Estimated by a model fitted to DFT

Calculations on Cc Cu2SiS3(010) on Fm-3m Cs2SnCl6(110) with estimated r2SCAN+rVV10 yield a work of separation per unit area of 0.37 J m-2.
Calculations on K$_2$MgH$_4$ (001) deposited on RbSmS$_2$ (11-20) with estimated r2SCAN+rVV10 yield a work of separation per unit area of 0.42 J m-2.